According to ML-r2SCAN, Lu6MgMoO12(021) surface in Cc (from the bulk band edges) has a valence band maximum below the vacuum level of 4.5 eV.

According to ML-r2SCAN+rVV10, a V(N)⁰ center in C12H10N2PtS2 in C2/c (N-rich) has a defect formation energy of 2.2 eV.

According to ML-r2SCAN+D3, melt-quenched amorphous germanium-arsenic-antimony (33 at.% Ge, 25 at.% As and 42 at.% Sb) (remark: a learned potential made the glass) has a formation energy E_f of 0.0 eV atom⁻¹.

According to ML-r2SCAN, O6PtSi2(010) surface in P21/c has a surface energy of 1.5 J m-2.

According to ML-r2SCAN, La2Mg6Y3Zn3Zr in P4/mmm has a shear modulus of 28 GPa.

According to ML-r2SCAN, melt-quenched amorphous CrH4 (remark: a learned potential made the glass; the modulus is about 15% above a fully relaxed glass's) has an elastic modulus (E) of 83 GPa.

According to ML-r2SCAN, the (210) surface of ThIrBi in F-43m has a surface energy of 1.2 J m-2.

At the ML-r2SCAN level, a solid solution of fluorine in platinum at a temperature of 550 K shows a grain boundary segregation free energy of -0.6 eV.

According to ML-HSE06 on a learned potential's paths, O diffusion via vacancies in C18H14N2O4 in P-1 (ion charge: -2, path: the easiest) has an E_m of 1.1 eV.

At the ML-HSE06 level, a H(i) center in La2O9W2 in P-1 (remark: further charges may be stable) shows a (+/0) CTL above the VBM of 3.7 eV.

According to ML-r2SCAN, IrO4Ti in I-4m2 has a shear modulus of 67 GPa.

According to ML-r2SCAN+rVV10 with HSE06 band edges, a Nd(Sr) center in Na2Se7Sr2Y2 in P21 (remark: further charges may be stable; 4f levels left out) has a (+/0) CTL above the VBM of 1.7 eV.

According to ML-HSE06 with spin–orbit coupling, GaAs/In0.3125Ga0.6875As0.9375P0.0625 on GaAs(110) (remark: this method failed a lab check) has a band offset VBM(first layer) − VBM(second layer) of -0.1 eV.

At the ML-r2SCAN+rVV10 with HSE06 band edges level, the Zn2SnO4(100) [spinel (110)]/Cu3TaTe4(100) interface shows a band offset VBM(film) − VBM(substrate) of -1.8 eV.

According to ML-HSE06, O32Si2Ta10Zn3 in P-1 has a high-frequency relative permittivity of 4.3.

According to ML-HSE06, C24H26O6S2 in P-1 has an estimated band gap of 3.6 eV.

At the ML-r2SCAN level, the (001) surface of Fr2Pd9Pt4Rh2Te30 in Cm shows a ΔE_ads(OH) at the r²SCAN level of 0.3 eV.

At the ML-r2SCAN level, CaGaIrRh2 in I4mm shows a shear modulus of 52 GPa.

According to ML-r2SCAN, ordered Sr0.5Ca0.5Y in P4mm has a shear modulus of 14 GPa.

At the ML-r2SCAN+rVV10 level, the Cu(100)/1L MoSe2 junction shows an unrelaxed W_sep of 1.0 J m-2.

According to ML-r2SCAN+rVV10 with HSE06 band edges, the Sb(01-12)/1L SnO junction (remark: this method failed a lab check) has an electron Schottky barrier of 1.9 eV.

According to ML-r2SCAN+U, Co5Mg4O18Te3 in C2/c (at T = 300 K) has a κ_L (isotopically pure) of 8 W/m·K.

At the ML-G0W0 with spin-orbit coupling level, K2O5Si2 in I4/m shows an estimated band gap of 7.9 eV.

According to ML-r2SCAN, CuHfRbS3(010) surface in Cmcm has a valence band maximum below the vacuum level of 1.6 eV.